1. ZnRh4Se3 (P63/mmc): ML-r2SCAN, quasi-harmonic to first order mean linear thermal expansion coefficient at 300 K from r2SCAN 12.4 ×10⁻⁶ K⁻¹
2. Sb2S3 (Pbcn): ML-HSE06 clamped-ion dielectric permittivity ε(∞) 9.5
3. Pd4S (100) on top of InGaSb2 (001) [zincblende (100)]: ML-r2SCAN+rVV10 with HSE06 band edges (remark: this method failed a lab check) n-SBH 0.11 eV
4. BiCrB2O6 (R-3), neutral oxygen vacancy defect (Vac(O)), oxygen chemical potential at its upper limit: ML-r2SCAN formation energy E_f 5.70 eV
5. InAl3N4 (P-43m), interstitial S, in the growth that favours it most: ML-r2SCAN with HSE06 band edges (remark: further charges may be stable) ΔHf (EF = E_VBM + Eg/2) 5.94 eV
6. CH2ZnO3 (R-3): ML-r2SCAN+U+rVV10 and HSE06 clamped-ion dielectric permittivity ε(∞) 2.41
7. InAs/In0.875Ga0.125P on InP(001): ML-HSE06 with spin–orbit coupling (remark: this method failed a lab check) band offset CBM(In0.875Ga0.125P) − CBM(InAs) 0.50 eV
8. P63/mmc C(0001) on Pm-3m HoRh(110): ML-r2SCAN+rVV10 (remark: this method failed a lab check) interface separation energy 0.89 J/m^2